Surrogate-model predictions for materials that may not exist

Calculations on Bi4HfO10Sn (#5) with ML-HSE06 yield an electronic dielectric constant of 5.18.
With ML-r²SCAN, we obtain for Al2MgSTe4 (#8) an electronic dielectric constant of 6.78.
Calculations on ZnMnS2 (R3m) with ML-r²SCAN yield an electronic dielectric constant of 5.56.
With ML-HSE06, we obtain for Ba2La2NiW2O12 (R-3m) an electronic dielectric constant of 4.46.
Calculations on thallium bismuth sulfide (TlBiS2) (#15) with ML-r²SCAN yield an electronic contribution to the dielectric constant from r2SCAN of 9.9.
With ML-r²SCAN, we obtain for Ca3Se2Te (#36) an electronic contribution to the dielectric constant from r2SCAN of 4.26.
Calculations on Cd3Mn2O30Pd5Te5 (#9) with ML-r2SCAN+U and HSE06 yield an electronic dielectric constant of 5.36.
Calculations on HgBe3O4 (P1) with ML-r²SCAN yield an electronic contribution to the dielectric constant from r2SCAN of 4.22.